Surrogate-model predictions

estimated r2SCAN gives Co migration by the vacancy mechanism in SiC [P63mc] (4H, on Si's site, paired with a vacancy of Si, charge -1) a kinetic barrier to long-range diffusion of 3.69 eV.
ML-estimated r2SCAN predicts that substitutional In on the Hf sublattice diffusing with a Hf vacancy in charge state -5 in polar orthorhombic HfO2 has an energy barrier for diffusion (excluding formation) of 2.41 eV.